{"formula": "orthorhombic La3BiS6(131) surface", "sg": "No. 36", "xc": "ML-r²SCAN+rVV10", "surface energy [J/m2]": 0.64}